These calculated values have been blurred a little, so none is exact.

Density functional theory with approximate r2SCAN puts the transition level above valence band (+1/-2) for the (V_Zn–Al_Ga) defect complex in InGaZnO4 (IGZO) (P2/m, monoclinic, modeled as an ordered alloy) (remark: the host may rearrange around Al_Ga–v_Zn(+1); a lower state of Al_Ga–v_Zn(+1) may be missing; Al_Ga–v_Zn can rearrange into a lower defect) at about 0.57 eV.
Our approximate HSE06 estimate of the transition level above valence band (+1/0) for the (Y_Al–Be_Al) defect complex in wurtzite aluminum nitride (remark: the host may rearrange around Be_Al–Y_Al(+1)) is about -0.23 eV.
For a system consisting of the (V_Al–Hf_Al) defect complex in wurtzite aluminum nitride (P63mc, hexagonal), the approximate PBE0 transition level above valence band (0/-1) is 2.13 eV.
Within the approximate PBE0 approximation, the transition level above valence band (+1/0) for Mg on Al's site next to Zn on Al's site in α-Al2O3 (R-3c) takes the value about 0.78 eV.
Question: For the (Ti_Zr–C_O) defect complex in monoclinic zirconium dioxide (P21/c, monoclinic) (remark: the host may rearrange around C_O–Ti_Zr(+6); C_O–Ti_Zr(+6) may not be converged), what is the transition level above valence band (+6/+4) in approximate PBE0? Answer: about 2.85 eV.
